Predictions of a model fitted to DFT for real and hypothetical materials (not simulated directly):

AgBiNiSe₃ in P2₁2₁2₁; ML-r2SCAN+rVV10; mean electron mass 0.7 m_e